These notes report only estimates from a machine-learned model of what the named methods would give, not calculations or measurements. Some random noise has been added.

Applied to substitutional C on the O site complexed with substitutional Sr on the Al site in θ-aluminum oxide, ML-predicted hybrid DFT (HSE06) gives the binding energy of the complex for neutral defects (> 0 is attractive) as 1.1 eV.
Estimated association energy for neutral defects (positive means attraction) for the Vac$_{B}$–S$_{i}$ complex in cubic boron monoarsenide (F$\bar{4}$3m) (ML-predicted hybrid DFT (HSE06)): 4.4 eV.
Here the complex binding energy (neutral pair from neutral constituents, positive means attraction) for the complex formed by silicon replacing oxygen and bromine replacing oxygen in corundum (Al2O3) is given by ML-predicted hybrid DFT (HSE06) as 4.18 eV.
Turning to silicon-site silver paired with an interstitial zirconium atom in zinc-blende silicon carbide, the ML-predicted hybrid DFT (HSE06) E_bind (energy cost of separating the pair) for neutral defects amounts to about 4.7 eV.
The binding energy Eb (neutral defects, isolated defects minus complex) for Mg on In's site next to Zn on In's site in zinc-blende InP (F-43m), according to ML-predicted hybrid DFT (HSE06), is 0.5 eV.
According to ML-predicted hybrid DFT (HSE06), the pairing energy (isolated defects minus complex) for neutral defects for a vacancy of Mg next to Ti on Mg's site in MgO (Fm-3m) equals about 5.8 eV.
The binding energy (positive if they attract) (between neutral defects) for Be-site Ge next to an O self-interstitial ($\mathrm{Ge_{Be}}$–$\mathrm{O_{i}}$) in bromellite (BeO), according to ML-predicted hybrid DFT (HSE06), is 4.12 eV.
Estimated binding energy (positive if they attract) (between neutral defects) for the Li_i–Sb_As center in zinc-blende aluminum arsenide (ML-predicted hybrid DFT (HSE06)): 0.33 eV.
The short answer is that the ML-predicted hybrid DFT (HSE06) binding energy (positive if they attract) (between neutral defects) for an O vacancy neighboring Cl substituting for O in cassiterite (stannic oxide) is about 0.0 eV.
The complex binding energy (neutral defects, > 0 is attractive) for Bi on As's site next to Cd on Ga's site in CuAu-I ordered InGaAs2 (P-4m2, an ordered alloy), according to ML-predicted hybrid DFT (HSE06), is 0.51 eV.
Density functional theory with ML-predicted hybrid DFT (HSE06) puts the binding energy (positive if they attract) (between neutral defects) for Zr on Si's site next to interstitial Zr in Si2N2O (Cmc21) at 1.1 eV.
Note on the Mg(Si)-Ti(i) complex in 3C-SiC: pair binding energy (positive = bound) for neutral defects with ML-predicted hybrid DFT (HSE06) is 3.5 eV.
Within ML-predicted hybrid DFT (HSE06), the E_b for neutral pair from neutral constituents (energy released on pairing) for a defect pair of Pd replacing Al and a vacant Al site in rhombohedral perovskite lanthanum aluminate comes to 1.4 eV.
